Values estimated by a neural network (not simulated directly).

- amorphous scandium-platinum-hydrogen (62 at.% Sc, 11 at.% Pt and 27 at.% H, 2.412 g/cm3): ML-r2SCAN+rVV10 (remark: a learned potential made the glass) energy of formation ΔEf -0.52 eV per atom